Estimated by a model fitted to DFT

1. monoclinic hafnium oxide, migration of the N_O–V_O pair, q = +1: ML-DFT-HSE06 migration barrier 2.29 eV
2. ZB gallium arsenide, scandium–vacancy defect pair (Sc_Ga–V_Ga): ML-estimated DFT-HSE06 (remark: shallow levels aren't counted) transition level below conduction band (-2/-3) 0.63 eV
3. β-Ga2O3 in C2/m, Ag on Ga's site next to Ti on Ga's site: surrogate DFT-HSE06 binding energy (positive if they attract) (Fermi level at mid-gap) 1.1 eV
4. wurtzite beryllium oxide, migration of the gallium interstitial, q = +3: surrogate DFT-r2SCAN migration barrier 1.55 eV
5. zinc-blende indium phosphide in #216, chlorine–oxygen defect pair (Cl_P–O_P): estimated DFT-HSE06 (remark: shallow levels aren't counted) transition level above valence band (+3/+1) 0.63 eV
6. orthorhombic nickel monosilicide, migration of the Ag_Si–V_Si pair: surrogate DFT-r2SCAN migration barrier 1.88 eV
7. 3C-silicon carbide, migration of the Lu_C–V_C pair, q = -1: ML-DFT-r2SCAN migration barrier 5.13 eV
8. wurtzite gallium nitride, migration of the Br_N–V_N pair, q = -1: ML-predicted DFT-r2SCAN migration barrier 4.29 eV
9. silicon-I, gold–copper defect pair (Au_Si–Cu_Si): ML-predicted DFT-HSE06 (remark: shallow levels aren't counted) transition level below conduction band (+1/0) 1.08 eV
10. zinc-blende GaSb in F-43m, F on Sb's site next to interstitial K: ML-DFT-HSE06 binding energy (positive if they attract) (between neutral defects) 0.98 eV
11. A-lanthanum oxide, chlorine–zinc defect pair (Cl_O–Zn_La): ML-DFT-HSE06 (remark: shallow levels aren't counted) transition level above valence band (0/-2) 4.76 eV
12. diamond (carbon), cadmium–sodium defect pair (Cd_C–Na_i): surrogate DFT-HSE06 binding energy (positive if they attract) (Cd_C(-1) + Na_i(+1) → Cd_C–Na_i(0)) 2.44 eV
13. MgO in Fm-3m, N on O's site next to P on Mg's site: estimated DFT-HSE06 (remark: shallow levels aren't counted) transition level above valence band (+2/0) 3.59 eV
14. ordered Hf0.5Zr0.5O2 in #7, arsenic–vacancy defect pair (As_O–V_O), chemically ordered alloy: surrogate DFT-HSE06 binding energy (positive if they attract) (As_O(-1) + v_O(+1) → As_O–v_O(0)) 1.1 eV
15. antiferrodistortive strontium titanate, cobalt–nickel defect pair (Co_i–Ni_i): ML-predicted DFT-HSE06 binding energy (positive if they attract) (Fermi level at the conduction band's bottom) 0.15 eV
16. rhombohedral lanthanum aluminate, germanium–tin defect pair (Ge_La–Sn_La): ML-estimated DFT-HSE06 (remark: shallow levels aren't counted) transition level above valence band (0/-2) 3.9 eV